Properties predicted by machine learning for materials that may not exist

amorphous selenium-sulfur (55 at.% Se and 45 at.% S) | ML-r2SCAN+rVV10 (remark: a learned potential made the glass) | mass density ρm 3.26 g cm⁻³
a-ITZO (Zn:In:Sn = 66:25:9) | ML-r2SCAN+rVV10 (remark: a learned potential made the glass) | mass density ρm 6.13 g cm⁻³
a-Nb-Si-O (cation ratio Nb:Si = 65:35) | ML-r2SCAN+rVV10 (remark: a learned potential made the glass) | mass density ρm 3.46 g cm⁻³
a-Si₁₈B₁₂.₁Al₁₁.₇O₃₀.₈N₂₇.₃ | ML-r2SCAN+rVV10 (remark: a learned potential made the glass) | mass density ρm 2.64 g cm⁻³
amorphous Ge75Ti25 oxynitride with 71% N | ML-r2SCAN+rVV10 (remark: a learned potential made the glass) | mass density ρm 4.54 g cm⁻³
molybdenum-tungsten-rhodium amorphous alloy (48 at.% Mo, 32 at.% W and 20 at.% Rh) | ML-r2SCAN meta-GGA (remark: a learned potential made the glass) | mass density ρm 13.18 g cm⁻³
amorphous gallium-silicon-antimony-tellurium (26 at.% Ga, 14 at.% Si, 12 at.% Sb and 48 at.% Te) | ML-r2SCAN+rVV10 (remark: a learned potential made the glass) | mass density ρm 5.11 g cm⁻³
tungsten-copper-boron amorphous alloy (46 at.% W, 26 at.% Cu and 28 at.% B) | ML-r2SCAN meta-GGA (remark: a learned potential made the glass) | mass density ρm 14.24 g cm⁻³
amorphous In50Zn20Zr18Sn12 oxide | ML-r2SCAN+rVV10 (remark: a learned potential made the glass) | mass density ρm 6.36 g cm⁻³
amorphous Zr66Al28Se6 oxide | ML-r2SCAN+rVV10 (remark: a learned potential made the glass) | mass density ρm 4.95 g cm⁻³
amorphous Pt55P27La9Al9 oxide | ML-r2SCAN+rVV10 (remark: a learned potential made the glass) | mass density ρm 5.90 g cm⁻³
iron-cobalt-boron amorphous alloy (60 at.% Fe, 17 at.% Co and 23 at.% B) | ML-r2SCAN meta-GGA (remark: a learned potential made the glass) | mass density ρm 7.51 g cm⁻³